1. Mg8Rh4Be [Fd-3m]: ML-r2SCAN intrinsic resistivity at 300 K 26 μΩ-cm
2. BaSi2O5 [Cmce]: ML-r2SCAN me* 0.5 m0
3. La9Ag3Sn3Te14S7 [Cc]: ML-r2SCAN+rVV10, with HSE06's ε∞ static dielectric constant ε0 17
4. Mn6CoO12F2 [P3m1]: ML-r2SCAN+U formation energy from the elements -1.9 eV atom⁻¹
5. amorphous zirconium-titanium-boron (40 at.% Zr, 32 at.% Ti and 28 at.% B): ML-r2SCAN (remark: a learned potential made the glass; the modulus is about 15% above a fully relaxed glass's) Young's modulus E 116 GPa
6. FrCs2AtI2 [Cm]: ML-r2SCAN+rVV10 (remark: without LO-TO splitting) highest-frequency Γ mode without LO–TO splitting 110 cm⁻¹
7. Zn0.875Mg0.125S/Zn0.3125Mg0.6875S0.875Se0.125 on In0.5Al0.5P(001): ML-HSE06+SOC (remark: this method failed a lab check) ΔEc (Zn0.3125Mg0.6875S0.875Se0.125 relative to Zn0.875Mg0.125S) 0.2 eV
8. Rh4SiP [R-3m], (0001) surface: ML-r2SCAN workfunction 4.8 eV
9. Cd8Ga2SnAs18 [P-42_1m]: ML-r2SCAN estimated energy band gap 0.4 eV
10. Mg2CdO3 [Cc]: ML-r2SCAN K0 119 GPa
11. film of I4/mmm Tb2O2Te(101) on I4/mmm Ba2ZrS4(110): ML-r2SCAN+rVV10 (remark: this method failed a lab check) W_sep 0.8 J/m^2
12. Pd(001) on ZnF2(100): ML-r2SCAN+rVV10 with HSE06 band edges ΦBn 1.9 eV